Machine-learning estimates, not calculations

Q: What does ML-estimated r²SCAN+rVV10 give for a NiGe(011)/NiTe₂(0001) stack?
A: The work of separation per unit area is 1 J/m².

Q: What does ML-estimated r²SCAN+rVV10 give for a rock-salt NbN(100)/Mg₃Sb₂(01-11) stack (remark: this method failed a lab check: work of separation)?
A: The work of separation per unit area is 0.8 J/m².

Q: What does ML-estimated r²SCAN+rVV10 give for a CoB(001)/Hf₂S(0001) stack?
A: The work of separation per unit area is 5 J/m².

Task: estimate the ML-estimated r²SCAN+rVV10 result for the BaSO₄(100)–Ir(001) interface (remark: this method failed a lab check: a work of adhesion's change between two substrates).
Answer: interface separation energy 0.7 J/m²

Q: What does ML-estimated r²SCAN+rVV10 give for a Hf₅Ge₃(10-10)/ZrGe₂(010) stack?
A: The work of separation per unit area is 4.2 J/m².

Task: estimate the ML-estimated r²SCAN+rVV10 result for a TaGe₂(10-10)/CaWO₄(112) stack (remark: this method failed a lab check: work of separation).
Answer: work of separation per unit area 1.1 J/m²

Q: What does ML-estimated r²SCAN+rVV10 give for Be(0001) on B-ended ZrB2(0001) (aluminium diboride structure) (remark: this method has passed no lab check, and failed one on pairs that react)?
A: The interface separation energy is 4 J/m².

Q: What does ML-estimated r²SCAN+rVV10 give for a VP(10-10)/Pt₂Ge(10-10) stack?
A: The work of separation per unit area is 2.7 J/m².

Task: estimate the ML-estimated r²SCAN+rVV10 result for a NdHg(100)/TaO₂(100) stack.
Answer: work of separation per unit area 2.1 J/m²

Q: What does ML-estimated r²SCAN+rVV10 give for a NiSi₂(110)/AgInSe₂(101) stack (remark: this method failed a lab check: work of separation)?
A: The work of separation per unit area is 0.9 J/m².

Q: What does ML-estimated r²SCAN+rVV10 give for an Os(0001)/ScAl₃(111) stack?
A: The work of separation per unit area is 4.3 J/m².

Task: estimate the ML-estimated r²SCAN+rVV10 result for the OsB₂(210)–La(111) interface (remark: this method has passed no lab check, and failed one on pairs that react).
Answer: interface separation energy 3.2 J/m²

Task: estimate the ML-estimated r²SCAN+rVV10 result for an AgInO₂(01-12)/YPtSb(100) stack.
Answer: work of separation per unit area 1.6 J/m²

Q: What does ML-estimated r²SCAN+rVV10 give for an AuSn(10-10)/TbAs(100) stack?
A: The work of separation per unit area is 1 J/m².

Q: What does ML-estimated r²SCAN+rVV10 give for a TiSb₂(112)/NbPd₃(101) stack?
A: The work of separation per unit area is 3.3 J/m².

Task: estimate the ML-estimated r²SCAN+rVV10 result for the WO₃(010)–Co(0001) interface (remark: this method failed a lab check: a work of adhesion's change between two substrates).
Answer: interface separation energy 1 J/m²

Task: estimate the ML-estimated r²SCAN+rVV10 result for I4/mmm In(110) on Pm-3n V3Sb(100).
Answer: work of separation per unit area 2.6 J/m²

Q: What does ML-estimated r²SCAN+rVV10 give for a Pd₇Se₂(001)/Ca₂GeO₄(010) stack (remark: this method failed a lab check: work of separation)?
A: The work of separation per unit area is 1.2 J/m².

Q: What does ML-estimated r²SCAN+rVV10 give for a Rh(111)/YGe(001) stack?
A: The work of separation per unit area is 3.4 J/m².

Task: estimate the ML-estimated r²SCAN+rVV10 result for P6322 Ni3N(11-21) on R-3m Ca2PI(10-14) (remark: this method failed a lab check: work of separation).
Answer: work of separation per unit area 1.5 J/m²

Task: estimate the ML-estimated r²SCAN+rVV10 result for a MgF₂(110)/BaNiO₃(10-10) stack.
Answer: work of separation per unit area 0.4 J/m²

Task: estimate the ML-estimated r²SCAN+rVV10 result for I41/amd Mg2NF(001) on P42/nmc ZrO2(001).
Answer: work of separation per unit area 1 J/m²

Q: What does ML-estimated r²SCAN+rVV10 give for a Zr₃AlN(001)/MgAg(100) stack?
A: The work of separation per unit area is 2.6 J/m².

Task: estimate the ML-estimated r²SCAN+rVV10 result for a ThOS(001)/YNiSb(100) stack.
Answer: work of separation per unit area 1.3 J/m²